# Values estimated by a neural network for real and hypothetical materials (not simulated directly)

Calculations on Pd4Cu3Sn (space group Im-3m) with ML-r²SCAN yield an E_form of -0.29 eV/atom.